Estimated by a model fitted to DFT

* Fm-3m ScB12(111) on Pnma FeB(001): ML-predicted r²SCAN+rVV10 work of separation per unit area 4.97 J/m^2
* Fm-3m Au(100)/P63/mcm Hf5Al3N(10-10) interface: ML-predicted r²SCAN+rVV10 work of separation per unit area 3.72 J/m^2
* R-3m CuRhO2(10-14)/I4/mmm XeF2(101) interface: ML-predicted r²SCAN+rVV10 work of separation per unit area 0.46 J/m^2
* P63/mmc Pt2B(0001)/Pm-3m CoGa(110) interface: ML-predicted r²SCAN+rVV10 work of separation per unit area 3.43 J/m^2
* Pm-3m HoTl(100)/F-43m LiAlSi(100) interface: ML-predicted r²SCAN+rVV10 (remark: this method failed a lab check: work of separation) work of separation per unit area 2.56 J/m^2
* Pbcn Mo2C(101) on Pmn21 Cu3AsS4(010): ML-predicted r²SCAN+rVV10 (remark: this method failed a lab check: work of separation) work of separation per unit area 3.21 J/m^2
* Pt(001)/BN(0001) (layered boron nitride type) interface: ML-predicted r²SCAN+rVV10 (remark: this method failed its lab check) interface separation energy 0.49 J/m^2
* P63mc PbI2(0001) on Fm-3m RbF(100): ML-predicted r²SCAN+rVV10 work of separation per unit area 0.16 J/m^2
* I41/amd Zr9S2(101)/Pm-3m Sr3SnO(100) interface: ML-predicted r²SCAN+rVV10 work of separation per unit area 1.91 J/m^2
* I4/mcm Hf2Si(101)/R-3m KLaO2(10-14) interface: ML-predicted r²SCAN+rVV10 (remark: this method failed a lab check: work of separation) work of separation per unit area 1.02 J/m^2
* Fm-3m Cu(110)/I-42d CuBS2(103) interface: ML-predicted r²SCAN+rVV10 (remark: this method failed a lab check: work of separation) work of separation per unit area 1.53 J/m^2
* Im-3m Nb(110)/P42/mnm Ti2N(111) interface: ML-predicted r²SCAN+rVV10 work of separation per unit area 4.44 J/m^2